Predictions of a model fitted to DFT for known or invented materials

When amorphous As29S47Si24 is calculated with ML-r2SCAN+D3 (remark: a learned potential made the glass), the predicted energy gap excluding band tails is 2.28 eV.

When amorphous Ge14Si24As20Se42 (at.%) is calculated with ML-r2SCAN+D3 (remark: a learned potential made the glass), the predicted energy gap excluding band tails is 1.68 eV.

We ran ML-HSE06 on amorphous Si85Sc15 oxide (remark: a learned potential made the glass) and found that its predicted E_gap (incl. tail states) is 5.90 eV.

We ran ML-HSE06 on amorphous (Sc2O3)0.235(TiO2)0.469(MgO)0.296 (remark: a learned potential made the glass) and found that its predicted E_gap (incl. tail states) is 4.37 eV.

When amorphous (Y2O3)0.304(SiO2)0.554(TiO2)0.095(Al2O3)0.047 is calculated with ML-HSE06 (remark: a learned potential made the glass), the predicted E_gap (incl. tail states) is 4.89 eV.

When amorphous (GeO2)0.505(MgO)0.396(Al2O3)0.099 is calculated with ML-r2SCAN (remark: a learned potential made the glass), the predicted E_gap (incl. tail states) is 3.58 eV.

When amorphous Si59La39Al2 oxide is calculated with ML-HSE06 (remark: a learned potential made the glass), the predicted E_gap (incl. tail states) is 5.79 eV.

We ran ML-HSE06 on amorphous Ge4As39Se47S10 (at.%) (remark: a learned potential made the glass) and found that its predicted energy gap excluding band tails is 2.26 eV.

When amorphous Al0.51Si0.49O1.62N0.09 is calculated with ML-HSE06 (remark: a learned potential made the glass), the predicted E_gap (incl. tail states) is 5.04 eV.

We ran ML-r2SCAN on amorphous Sr0.63Si0.27Ta0.1O0.8N0.41 (remark: a learned potential made the glass) and found that its predicted E_gap (incl. tail states) is 2.49 eV.

We ran ML-r2SCAN on amorphous La44Si29Al27 oxynitride with 37% N (remark: a learned potential made the glass) and found that its predicted E_gap (incl. tail states) is 2.91 eV.

When amorphous Sb26Ge34Si40 is calculated with ML-r2SCAN+D3 (remark: a learned potential made the glass), the predicted energy gap excluding band tails is 1.32 eV.